LiAg2VS4 in No. 111 | ML-r2SCAN | estimated E_gap: 1.05 eV
Pd3TiO8 in Pm | ML-r2SCAN+D4 | estimated E_gap: 0.77 eV
RbTcO4 in No. 216 | ML-r2SCAN | estimated E_gap: 4.07 eV
Rb4SrF6 in No. 167 | ML-r2SCAN | estimated E_gap: 6.51 eV
Ti4VB2S2 in P-6m2 | ML-r2SCAN | estimated E_gap: 0.00 eV
Ba2Ca3Pt4 in No. 156 | ML-r2SCAN | estimated E_gap: 0.00 eV
In5NaP4 in P4/mmm | ML-r2SCAN+rVV10 | estimated E_gap: 0.00 eV
ordered YBa0.5Ca0.5 in No. 160 | ML-r2SCAN | estimated E_gap: 0.00 eV
Mg20Ga7SiSn7Ge in No. 64 | ML-r2SCAN | estimated E_gap: 0.00 eV
ZnNiZrO4 in No. 91 | ML-r2SCAN+U | estimated E_gap: 3.35 eV
CsBa(NH2)3 in C2/c | ML-r2SCAN | estimated E_gap: 2.47 eV
ScCo6Al6 in No. 71 | ML-r2SCAN | estimated E_gap: 0.00 eV